Estimates, from a fitted model

# ML-estimated band-gap energy [eV]
ErI₂.₅Cl₀.₅: 3.81
ClH₄P: 6.11
Ag₀.₆₆₅Ga₀.₆₃₅Si₀.₃₂₄Ge₀.₀₃₆S₂: 3.04
Al0.9Ga0.1N: 5.67
CH₅N₂SnCl₃: 3.42
Ce₀.₉₂Tm₀.₀₈O₂ (Fm3̄m): 3.15
BiMo₂O₉: 2.32
Li₀.₈₇Ag₀.₁₃GaSe₂: 2.62
ScCu₀.₈Ni₀.₂O₂: 3.54
CsMnAsSe3: 1.61
Ag₂KS₃Sc: 2.06
Ag₃FeMg₆N₆: 1.56
Ni0.8Zn0.2F2: 5.81
C₃KN₃Ni: 2.88
Al9Er3GaLu3S24: 3.05
SrTb2CuO5: 2.14
AlSiAgTe4 (I-4): 1.75
Na5.16Eu0.84CuAs4: 0.90
Dy2WO6: 3.82
C₂Ta₀.₀₄Bi₃.₉₆O₁₁: 3.16
Fe₁.₃Ni₀.₇P₂S₆: 1.41
CuHoO₃: 1.44
ClO₈Sb₃Sr₄: 3.41
Ag₂FeGeSe₄: 1.26